Estimates, from a fitted model

ML-estimated unit-cell parameter c [Å]
GdCo$_{3.32}$Ni$_{1.68}$ [P6/mmm, no. 191]: 4.870
CGe$_{0.25}$P$_{0.75}$V$_{2}$ [P6$_{3}$/mmc, no. 194]: 12.89
TlMoBr$_{3}$ [P6$_{3}$/mmc, no. 194]: 9.18
Zn$_{2}$W$_{3}$O$_{8}$ [P6$_{3}$mc, no. 186]: 9.64
Sr$_{2}$MgMnO$_{6}$ [R$\bar{3}$, no. 148]: 9.27
VF$_{2.4}$H$_{0.6}$ [R$\bar{3}$c, no. 167]: 12.10
KEuBi [P4/nmm]: 9.61